Predictions of a model fitted to DFT for possibly hypothetical materials (not first-principles results):

At the ML-DFT-r2SCAN level, Sr2Zn4In4SnSb3 [R-3m, #166] shows a r.m.s. Fermi speed of 7.03 ×10⁵ m/s.
At the ML-DFT-r2SCAN level, Ba8Sr16Ge6Pt3O42 [P-1, #2] shows a linear birefringence of 0.034.
According to ML-DFT-r2SCAN, In8TeSn5 [I-4, #82] has a ρλ product along the least favorable axis of 30.2 ×10⁻¹⁶ Ω m².
At the ML-r²SCAN+U level, MnMoO4 [Pc] shows a gap to the next-higher conduction band in the same spin channel of 0.09 eV.
According to ML-DFT-r2SCAN, Ti10GeSb6 [P-31m] has an interband ε2 averaged over 800–2500 nm of 39.2.
According to ML-DFT-r2SCAN, Zr6Ti6Ni30Sb5 [C2/c, #15] has an electronic DOS g(EF) of 0.545 per eV per atom.
According to ML-r²SCAN+rVV10, C7H6CdN4S2 [P2_1/c, #14] has an elastic stiffness C66 of 7.9 GPa.
According to ML-DFT-r2SCAN, GeOS [C2/m, #12] has an electron m* (∥ c) of 0.40 m_0.